Estimates for ideal, clean interfaces

ML-r2SCAN+rVV10 gives a hexagonal Ti2GaC (0001)/hexagonal CdS (0001)B junction (remark: this method failed a lab check: work of separation) an ideal work of separation of 3.79 J/m^2.
ML-r2SCAN+rVV10 gives a tetragonal NbIr (101)/hexagonal NbN (10-12) junction an ideal work of separation of 4.05 J/m^2.
ML-r2SCAN+rVV10 predicts that Fm-3m LaBi(100) on Pm-3m Ca3PN(100) (remark: this method failed a lab check: work of separation) has an ideal work of separation of 1.28 J/m^2.
ML-r2SCAN+rVV10 gives a trigonal Ag2F (10-10)/hexagonal TaB2 (10-11) junction an ideal work of separation of 2 J/m^2.
ML-r2SCAN+rVV10 gives a hexagonal Nb3Se4 (10-10)/hexagonal AuSn (10-11) junction an ideal work of separation of 1.25 J/m^2.
ML-r2SCAN+rVV10 gives a trigonal ZrS2 (0001)/orthorhombic CsO (010) junction an ideal work of separation of 0.53 J/m^2.
ML-r2SCAN+rVV10 gives a cubic ZrW2 (100)/cubic ScB12 (100) junction an ideal work of separation of 5.99 J/m^2.
ML-r2SCAN+rVV10 predicts that V-terminated V3Si (111) with a Pt (001) overlayer (remark: this method has passed no lab check, and failed one on pairs that react) has an ideal work of separation of 5.65 J/m^2.
ML-r2SCAN+rVV10 predicts that a hexagonal V2AlC (10-10)/hexagonal Hf2S (0001) junction has an ideal work of separation of 2.91 J/m^2.
ML-r2SCAN+rVV10 predicts that Zr(0001) on Mg-ended KMgF3(001) (cubic perovskite structure) (remark: this method failed a lab check: a work of adhesion's change between two substrates) has an ideal work of separation of 0.89 J/m^2.
ML-r2SCAN+rVV10 predicts that a cubic YRh2 (111)/trigonal La2O2S (0001) junction (remark: this method failed a lab check: work of separation) has an ideal work of separation of 1.58 J/m^2.
ML-r2SCAN+rVV10 gives Cmcm CsCuO(110) on R-3m BaNiF6(11-20) an ideal work of separation of 0.92 J/m^2.